Within ML-DFT (r2SCAN), Ca₃U₅ (space group P6₃/mcm) is found to have a predicted bandgap of 0.0 eV.

IrNiCaGe₂ (space group I4̄m2) was studied in ML-DFT (r2SCAN), where its predicted bandgap equals 0.0 eV.

Ti₆CAu (space group Pm3̄) was studied in ML-DFT (r2SCAN), where its predicted bandgap equals 0.0 eV.

Within ML-r2SCAN+rVV10, Li4Se (space group P21) is found to have a predicted bandgap of 0.0 eV.